Machine-learning estimates, not calculations

* rhombohedral bismuth ferrite (11-20) grown on orthorhombic phosphorus (010): surrogate r²SCAN+rVV10 work of interfacial separation 0.38 J/m²
* Fdd2 Ag2O3(010) on Fm-3m Cs2PtCl6(110): surrogate r²SCAN+rVV10 work of interfacial separation 0.54 J/m²